Surrogate-model predictions

With ML-predicted HSE06, we obtain for the Y-P pair (Y_Hf–P_Hf) in monoclinic HfO2 (#14) (remark: shallow levels aren't counted) a transition level above valence band (-2/-4) of 5.29 eV.